Formula	Method	Remark	Conduction band offset (Hf0.9Al0.1O1.95 relative to In2AsP) [eV]
amorphous Hf0.9Al0.1O1.95 on In2AsP	ML-r2SCAN with hybrid band edges	a learned potential made the glass; this method failed a lab check	3.1